A machine-learned model estimated all of the following values to approximate the stated functional; they are not calculations or measurements. Some random noise has been added.

This section concerns the Ag_Cu-Cr_i associate in cuprite Cu2O, whose association energy for neutral defects (energy released on pairing) in ML-predicted HSE06 hybrid DFT is 1.0 eV.
Modelling the defect in diamond cubic Si made by adding the Ru interstitial to a vacancy whose nearest neighbours include one N (remark: all defects neutral) with ML-predicted HSE06 hybrid DFT, one finds that the interstitial trapping energy is about 3.62 eV.
In the case of the defect in diamond cubic Si made by adding B at an interstitial site to the vacancy-dopant cluster C2V, the neutral-interstitial binding energy from ML-predicted HSE06 hybrid DFT is 4.8 eV.
For the relaxed work of separation of the AgMg(110)/baddeleyite-type ZrO₂(111) interface with C at 0.55 monolayer coverage (remark: this method failed a lab check: a work of adhesion's change between two substrates), ML-predicted r2SCAN+rVV10 yields about 1.0 J/m2.
